{"compound": "non-crystalline Se0.86Nb0.14", "method": "ML-r2SCAN+rVV10", "remark": "a learned potential made the glass", "density (d) [g/cm3]": 4.4}
{"compound": "non-crystalline Zr0.52Ba0.3Hf0.18Ox", "method": "ML-r2SCAN+rVV10", "remark": "a learned potential made the glass", "density (d) [g/cm3]": 6.0}
{"compound": "non-crystalline Ti0.49Ba0.38Na0.13Ox", "method": "ML-r2SCAN+rVV10", "remark": "a learned potential made the glass", "density (d) [g/cm3]": 4.4}
{"compound": "a-Ca0.55Ti0.28Zr0.17", "method": "ML-r²SCAN", "remark": "a learned potential made the glass", "density (d) [g/cm3]": 2.6}
{"compound": "non-crystalline hafnium silicon oxide (Si/(Hf+Si) = 0.09)", "method": "ML-r2SCAN+rVV10", "remark": "a learned potential made the glass", "density (d) [g/cm3]": 8.9}
{"compound": "non-crystalline Ti0.44Y0.27Ta0.16La0.13Ox", "method": "ML-r2SCAN+rVV10", "remark": "a learned potential made the glass", "density (d) [g/cm3]": 5.5}
{"compound": "non-crystalline Zr0.72Al0.16Si0.12Ox", "method": "ML-r2SCAN+rVV10", "remark": "a learned potential made the glass", "density (d) [g/cm3]": 4.8}
{"compound": "non-crystalline Sn0.54Hf0.24W0.22Ox", "method": "ML-r2SCAN+rVV10", "remark": "a learned potential made the glass", "density (d) [g/cm3]": 7.1}
{"compound": "non-crystalline In0.35Si0.3Zn0.25Hf0.1Ox", "method": "ML-r2SCAN+rVV10", "remark": "a learned potential made the glass", "density (d) [g/cm3]": 5.5}
{"compound": "non-crystalline Se0.82Ga0.18", "method": "ML-r2SCAN+rVV10", "remark": "a learned potential made the glass", "density (d) [g/cm3]": 4.4}
{"compound": "a-Fe0.64B0.15Ta0.11Co0.1", "method": "ML-r²SCAN", "remark": "a learned potential made the glass", "density (d) [g/cm3]": 9.2}
{"compound": "non-crystalline Si0.76B0.2Zr0.04Ox", "method": "ML-r2SCAN+rVV10", "remark": "a learned potential made the glass", "density (d) [g/cm3]": 2.2}
{"compound": "amorphous Si38Al37Fe25 oxynitride with 31% N", "method": "ML-r2SCAN+rVV10", "remark": "a learned potential made the glass", "density (d) [g/cm3]": 3.4}
{"compound": "non-crystalline ZrTiSiOx (Zr:Ti:Si = 46:28:26)", "method": "ML-r2SCAN+rVV10", "remark": "a learned potential made the glass", "density (d) [g/cm3]": 4.2}
{"compound": "amorphous Zr71Co29 oxide", "method": "ML-r2SCAN+rVV10", "remark": "a learned potential made the glass", "density (d) [g/cm3]": 5.5}
{"compound": "non-crystalline Zn0.56Ge0.27Ta0.17Ox", "method": "ML-r2SCAN+rVV10", "remark": "a learned potential made the glass", "density (d) [g/cm3]": 5.9}